Calculated results with some random noise added

Calculations on O migration by the vacancy mechanism in SiC [F-43m] (3C, on C's site, paired with a vacancy of C, charge +2) with approximate r2SCAN yield a diffusion barrier (in all three dimensions) of 5.38 eV.
Calculations on interstitial In atoms in the +1 charge state in MoS2 (bulk 2H) with approximate r2SCAN (remark: r2SCAN's barrier changed by -0.25 eV from the smaller supercell to the larger, so it may not be converged in the cell's size) yield a hopping barrier for long-range diffusion (within the (0 0 1) plane) of 1.37 eV.
Calculations on the Ni interstitial in charge state +2 in TiO2 (anatase, unpaired electrons: 2) with approximate r2SCAN yield a hopping barrier for long-range diffusion (in all three dimensions) of 0.53 eV.
Calculations on Ti_Rh bound to a nearest-neighbour Rh vacancy in fcc Rh with approximate r2SCAN yield a long-range migration barrier (in all three dimensions) of 1.68 eV.
Calculations on interstitial Ru diffusion in Si [Fd-3m] (diamond-cubic, charge 0, unpaired electrons: 2) with approximate HSE06 (remark: By the program's test, r2SCAN's top is a crossing of two electronic states, and not a smooth saddle) yield a hopping barrier for long-range diffusion (in all three dimensions) of 1.36 eV.
Calculations on substitutional Au on the W sublattice diffusing with a W vacancy in bcc W with approximate r2SCAN yield a kinetic barrier to long-range diffusion (in all three dimensions) of 2.29 eV.
Calculations on Mg_Al + V_Al complex, q = -4 in AlN [P63mc] (wurtzite) with approximate r2SCAN (remark: The guest and the vacancy have formal charges of one sign, so they may repel, and be kept together only by the definition) yield a hopping barrier for long-range diffusion (within the (0 0 1) plane) of 2.46 eV.
With approximate HSE06, we obtain for migration of interstitial Mn in WS2 [P63/mmc] (bulk 2H, charge 0, unpaired electrons: 3) (remark: In r2SCAN, at the highest saddle, 1.0 electrons are in levels that lie above the host's conduction edge or under 0.15 eV below it, so they may be the host's, and the defect may not hold this charge there) a long-range migration barrier (within the (0 0 1) plane) of 0.15 eV.
With approximate r2SCAN, we obtain for W interstitial, q = +2 in ZrO2 (monoclinic) a kinetic barrier to long-range diffusion (along [1 0 1]) of 2.65 eV.
With approximate r2SCAN, we obtain for Br on interstitial sites, q = -1 in garnet Y3Al5O12 (remark: In r2SCAN a form with the displaced host atom further from the guest, or the host further rearranged, lies up to 0.9 eV below the lowest compact form) a rate-limiting migration barrier (in all three dimensions) of 1.16 eV.
Calculations on Al_Zn with a neighbouring V_Zn carrying total charge -1 in zinc-blende ZnS with approximate r2SCAN yield a migration barrier (in all three dimensions) of 1.69 eV.
With approximate r2SCAN, we obtain for Cl migration by the interstitial mechanism in SnO2 [P42/mnm] (rutile, charge -1) a migration enthalpy (along [0 0 1]) of 0.4 eV.
With approximate HSE06, we obtain for the -2 state of S on the P site paired with a P vacancy in GaP (zinc-blende) a migration barrier (in all three dimensions) of 3.26 eV.
Calculations on In_int [+1] in ZnSe [F-43m] (zinc-blende) with approximate HSE06 yield a migration barrier (in all three dimensions) of 0.39 eV.
Calculations on Fe interstitial carrying total charge 0 in WSe2 (bulk 2H, unpaired electrons: 2) with approximate r2SCAN yield an activation energy for migration (within the (0 0 1) plane) of 0.56 eV.
Calculations on K on interstitial sites [+1] in MgO (rock-salt) with approximate HSE06 (remark: The lowest form's or the saddle's largest moves, in the smaller cell and then in HSE06, add up to over 0.8 Å, so HSE06's value is less sure) yield a rate-limiting migration barrier (in all three dimensions) of 1.28 eV.